compound  space group  case  functional  remark  transition level above valence band (0/-1) [eV]
YSbSe3  P21/m  Mg on Y's site  ML-HSE  further charges may be stable  0.02
K3Zn2F7  I4/mmm  S on F's site  ML-r²SCAN with HSE06 band edges  further charges may be stable  3.27